Estimated by a model fitted to DFT

crystal	theory	remark	work of separation [J/m²]
Cu3Au(100) (Pm-3m) deposited on Pd3Te2(010) (Cmcm)	ML-estimated r2SCAN+rVV10	-	2.54
ZrTe3(001) (P2_1/m) deposited on Os(0001) (P6_3/mmc)	ML-estimated r2SCAN+rVV10	-	1.74
Cmcm Hf3AlN(001) on I41/amd YSi2(001)	ML-estimated r2SCAN+rVV10	-	3.03
Pd(001) on NaF(110) (rock salt structure)	ML-estimated r2SCAN+rVV10	this method failed a lab check: a work of adhesion's change between two substrates	0.7
Zr3O(10-11) (R-3c) deposited on Fe(110) (Im-3m)	ML-estimated r2SCAN+rVV10	-	3.37
P4/nmm ZrS(001) on P-6m2 WN(10-10)	ML-estimated r2SCAN+rVV10	-	1.68
TiAl(101) coating on CaWO4(001)	ML-estimated r2SCAN+rVV10	this method failed a lab check: a work of adhesion's change between two substrates	1.44
P6/mmm NbAu2(10-10) on P-31m Ta2N(0001)	ML-estimated r2SCAN+rVV10	-	5.48
Pt3Si(11-1) (C2/m) deposited on Sr4As2O(001) (I4/mmm)	ML-estimated r2SCAN+rVV10	this method failed a lab check: work of separation	1.92
Pm-3m ZrRu(110) on Pm-3m Sr3BiN(110)	ML-estimated r2SCAN+rVV10	this method failed a lab check: work of separation	1.07
Ba3P2O8(0001) (R-3m) deposited on ZnSnF6(01-12) (R-3)	ML-estimated r2SCAN+rVV10	-	0.33
Nb3B4(001) (Immm) deposited on Sr2Nb5O9(001) (P4/mmm)	ML-estimated r2SCAN+rVV10	-	2.2
Ta(110) (Im-3m) deposited on TaSb2(10-1) (C2/m)	ML-estimated r2SCAN+rVV10	-	2.54
CuZn(110) coating on RuO2(101)	ML-estimated r2SCAN+rVV10	this method has passed no lab check, and failed one on pairs that react	1.97
NiAl(110) (Pm-3m) deposited on AlAs(110) (F-43m)	ML-estimated r2SCAN+rVV10	this method failed a lab check: work of separation	1.56
SrHg(110) (Pm-3m) deposited on CaNb2O4(010) (Pbcm)	ML-estimated r2SCAN+rVV10	this method failed a lab check: work of separation	1.07
P6222 NbGe2(10-10) on Pnma HfSi(001)	ML-estimated r2SCAN+rVV10	-	2.89
Sc(0001) on PdSi(011) (MnP structure)	ML-estimated r2SCAN+rVV10	this method has passed no lab check, and failed one on pairs that react	3.85
AlTi4N3(0001) (P6_3/mmc) deposited on ZnSnSb2(110) (I-42d)	ML-estimated r2SCAN+rVV10	this method failed a lab check: work of separation	2.67
Ti3AlN(100) (Pm-3m) deposited on MgAl2O4(100) (Fd-3m)	ML-estimated r2SCAN+rVV10	this method failed a lab check: work of separation	2.45
I4/mmm Pt2Si(101) on Pnma MoGe2(001)	ML-estimated r2SCAN+rVV10	-	2.96
CoSb3(110) (Im-3) deposited on CuInTe2(110) (I-42d)	ML-estimated r2SCAN+rVV10	-	1.2
Fm-3m ThSe(100) on Cmcm Sr2Ta2O7(010)	ML-estimated r2SCAN+rVV10	this method failed a lab check: work of separation	0.94
Nb(110) coating on NbN(110)	ML-estimated r2SCAN+rVV10	this method has passed no lab check, and failed one on pairs that react	4.13
Ni3B(001) (Pnma) deposited on W2C(010) (Pbcn)	ML-estimated r2SCAN+rVV10	-	5.09
Immm Nb3B4(001) on C2/c Y2GeO5(20-1)	ML-estimated r2SCAN+rVV10	this method failed a lab check: work of separation	2.27
Pm-3m BaMoO3(110) on Pm-3m FeRh(110)	ML-estimated r2SCAN+rVV10	-	1.96
La2O3(0001) (P-3m1) deposited on SnTe(111) (Fm-3m)	ML-estimated r2SCAN+rVV10	-	0.33
Ta3N5(001) (Cmcm) deposited on ZnAs(001) (Pbca)	ML-estimated r2SCAN+rVV10	-	1.33
Ce(111) coating on ZnF2(110)	ML-estimated r2SCAN+rVV10	this method failed a lab check: a work of adhesion's change between two substrates	1.64
I4/mcm Hf2Si(101) on Pnma Ru2Si(001)	ML-estimated r2SCAN+rVV10	-	4.65
Ce(111) coating on Ti-terminated CaTiO3(010)	ML-estimated r2SCAN+rVV10	this method failed a lab check: a work of adhesion's change between two substrates	2.27